Estimates, from a fitted model

# ML-estimated bulk modulus [GPa]; ML-estimated total thermal conductivity [W m⁻¹ K⁻¹]
Dy2Ti1.97Se0.03O7 203, 1.98
PbFe0.79Nb0.21O3 111, 2.08
CsZnF3 43.3, 2.01
LuMgGe2 75, 19.2
AlVF6 33.7, 4.99
Ba2YBr2F5 49.5, 1.38
BaNi2Se4 44.6, 1.78
Ga0.96Al0.04I3 10.2, 1.04